At the ML-r²SCAN+U level, BaFe2(P2O7)2 (P-1) shows a mean vibrational frequency of 497 cm-1.
According to ML-r²SCAN+rVV10, Si8H4MnO4 (P2/c) has a mean vibrational frequency of 587 cm-1.
According to ML-r²SCAN+rVV10, CsSrPSe4 (Pnma) has a mean vibrational frequency of 147 cm-1.
At the ML-r2SCAN level, ErTiP (P4/nmm) shows a mean vibrational frequency of 210 cm-1.
According to ML-r2SCAN, Fe3Cu4 (C2/m) has a mean vibrational frequency of 183 cm-1.
According to ML-r²SCAN+rVV10, MgGaCrS4 (C2/m) has a mean vibrational frequency of 241 cm-1.
According to ML-r2SCAN, Rb2Th(BrO3)6 (P21/c) has a mean vibrational frequency of 336 cm-1.
According to ML-r²SCAN+rVV10, calcium bromide (P-62m) has a mean vibrational frequency of 121 cm-1.
According to ML-r2SCAN, Mn2Cd3Cu6Ge3S16 (I41/amd) has a mean vibrational frequency of 199 cm-1.
According to ML-r2SCAN, calcium zirconium borate (R-3c) has a mean vibrational frequency of 516 cm-1.
At the ML-r2SCAN level, RbAgSnH6O6 (C2) shows a mean vibrational frequency of 842 cm-1.
At the ML-r²SCAN+rVV10 level, Mg3Al6Ge4Te9Se13 (P21/m) shows a mean vibrational frequency of 166 cm-1.
At the ML-r²SCAN+U level, Mn4Al3Ni4SbO24 (P-1) shows a mean vibrational frequency of 440 cm-1.
At the ML-r²SCAN+U level, MnPtInO6 (P-31c) shows a mean vibrational frequency of 379 cm-1.
According to ML-r2SCAN, CdGe3Ir2Se7 (Fmm2) has a mean vibrational frequency of 154 cm-1.
At the ML-r2SCAN level, ReTeS (F-43m) shows a mean vibrational frequency of 214 cm-1.
At the ML-r2SCAN level, GaBe5 (F-43m) shows a mean vibrational frequency of 430 cm-1.
According to ML-r²SCAN+rVV10, TlCuHfS3 (P21/m) has a mean vibrational frequency of 168 cm-1.
According to ML-r²SCAN+rVV10, Sr6Mg4TiSi2As6 (P-1) has a mean vibrational frequency of 165 cm-1.
According to ML-r2SCAN, Hf2CuGe4 (P21/m) has a mean vibrational frequency of 155 cm-1.
At the ML-r²SCAN+rVV10 level, HfSnSe4 (C2/m) shows a mean vibrational frequency of 129 cm-1.
At the ML-r²SCAN+U level, Mn2ZrSnO6 (R3) shows a mean vibrational frequency of 331 cm-1.
According to ML-r²SCAN+rVV10, Cs2LiBiCl6 (Fm-3m) has a mean vibrational frequency of 116 cm-1.
At the ML-r2SCAN level, Mg2VN3 (C2/c) shows a mean vibrational frequency of 429 cm-1.
At the ML-r2SCAN level, MgLaCrSe4 (Imma) shows a mean vibrational frequency of 155 cm-1.
According to ML-r²SCAN+U, MgFeO2 (R-3m) has a mean vibrational frequency of 340 cm-1.
At the ML-r2SCAN level, tricobalt carbide (R-3c) shows a mean vibrational frequency of 290 cm-1.
At the ML-r2SCAN level, As3C2S2 (C2/m) shows a mean vibrational frequency of 338 cm-1.
At the ML-r2SCAN level, AuNb2Se4 (P3m1) shows a mean vibrational frequency of 162 cm-1.
According to ML-r²SCAN+rVV10, RbNdS2 (R-3m) has a mean vibrational frequency of 152 cm-1.
According to ML-r²SCAN+U, BaNi3MnO8 (C2/m) has a mean vibrational frequency of 398 cm-1.
At the ML-r2SCAN level, Rb2Be3S4 (Fddd) shows a mean vibrational frequency of 288 cm-1.